Read every value below as a machine-learned estimate of what the stated method would give, not as a calculation or measurement. Some random noise has been added.

[ML-hybrid DFT (HSE06)] The binding energy (positive if they attract) (between neutral defects) for a Cr interstitial adjacent to a substitutional Be dopant (Cr(i)–Be(Ge)) in diamond-cubic germanium (Fd-3m, No. 227) is 2.0 eV.
The ML-DFT (r2SCAN) value of the relaxed adhesion energy (work per area to split the interface, minimized over which surface keeps the impurity) for the Sr(001)/BaO-terminated BaZrO3(001) (cubic perovskite type) interface after the addition of 5.3 carbon atoms per square nanometre (remark: not checked against measurements) is 0.0 J m-2.
We consider interstitial Au next to interstitial Au in HfO2 (Pca21), for which the ML-hybrid DFT (HSE06) binding energy (positive if they attract) (between neutral defects) is about 0.8 eV.
Modelling a layer of Pb(111) on a substrate of Hf-terminated HfB2(0001) (aluminium diboride type) with chlorine impurities at 1.0e15 cm⁻² sandwiched between them (remark: not checked against measurements) with ML-DFT (r2SCAN), one finds that the relaxed work of separation (cost per unit area of detaching the film, with the impurity on the more favourable face) is 0.1 J m-2.
When the hydrogen–nickel complex (H_{Se}–Niᵢ) in cubic zinc monoselenide is treated with ML-hybrid DFT (HSE06), the E_bind (isolated defects minus complex) for neutral pair from neutral constituents is 2.4 eV.
